Machine-learning estimates, not calculations

1. Im-3m W(100) on I4/mmm In(110): ML-estimated r2SCAN+rVV10 work of separation 3.53 J/m²
2. TiTc(100)/TiAl$_{3}$(001): ML-estimated r2SCAN+rVV10 work of separation 4.6 J/m²
3. ScPdSb(110)/Ga$_{2}$Se$_{3}$(010): ML-estimated r2SCAN+rVV10 work of separation 1.17 J/m²
4. Zr$_{3}$GeO$_{8}$(001)/Sr$_{3}$P$_{2}$O$_{8}$(01$\bar{1}$2): ML-estimated r2SCAN+rVV10 work of separation 0.97 J/m²